Provenance: each value below was estimated by a machine-learned model emulating the named method, and none was calculated or measured. Some random noise has been added.

Note that the ML-predicted HSE06 hybrid DFT binding energy Eb (positive if bound) for neutral defects for B on In's site next to Ba on In's site in InGaZnO4 (P2/m, an ordered alloy) is 1.32 eV.
The ML-predicted HSE06 hybrid DFT prediction for the binding energy (positive if they attract) (between neutral defects) of magnesium replacing tin neighboring yttrium replacing tin in cassiterite (tin dioxide) is -0.14 eV.
Property: pairing energy (positive if bound) for neutral defects; system: a complex of a Sc interstitial defect and a Ba-for-Al substitution in rhombohedral lanthanum aluminate (No. 167); ML-predicted HSE06 hybrid DFT value: 4.9 eV.
For the binding energy (positive if they attract) (between neutral defects) for the Bi-Zn pair (Bi_O–Zn_i) in magnesia, the ML-predicted HSE06 hybrid DFT value is 6.18 eV.
As for the complex formed by gold replacing indium and antimony replacing arsenic (Au_In–Sb_As) in CuAu-type GaInAs2 (ordered alloy structure), the binding energy (positive means attraction) for neutral pair from neutral constituents with ML-predicted HSE06 hybrid DFT comes out at 0.5 eV.
When the platinum-oxygen pair (Pt_B–O_N) in c-boron nitride is treated with ML-predicted HSE06 hybrid DFT, the binding energy for neutral pair from neutral constituents (positive if bound) is 1.4 eV.
The short answer is that the ML-predicted HSE06 hybrid DFT binding energy (positive if they attract) (between neutral defects) for the Zr(i)-Ga(Ge) associate in rutile GeO2 is 5.39 eV.
If you need the pairing energy (neutral pair from neutral constituents, positive if bound) for a defect pair of bromine incorporated on the nitrogen sublattice and a boron-site vacancy in h-BN, ML-predicted HSE06 hybrid DFT gives 10.0 eV.
The value we adopt for the ML-predicted HSE06 hybrid DFT E$_{b}$ (isolated defects minus complex) for neutral defects of interstitial Al next to interstitial Ni in HfO2 (Pca21) is about -0.4 eV.
For the binding energy (positive if they attract) (between neutral defects) for the complex formed by the oxygen vacancy and vanadium at an interstitial site in MgO (magnesium oxide), the ML-predicted HSE06 hybrid DFT value is 3.8 eV.
The complex binding energy for neutral defects (positive if bound) that ML-predicted HSE06 hybrid DFT assigns to interstitial vanadium paired with interstitial S in 2H-AlN is 4.4 eV.
In the ML-predicted HSE06 hybrid DFT description of the Ag-on-W substitution as a nearest neighbour of a single W vacancy in monolayer WSe2, the neutral-state binding energy is 1.1 eV.
In the case of the Wᵢ–Naᵢ center in c-boron nitride, the association energy for neutral pair from neutral constituents (positive means attraction) from ML-predicted HSE06 hybrid DFT is 3.7 eV.
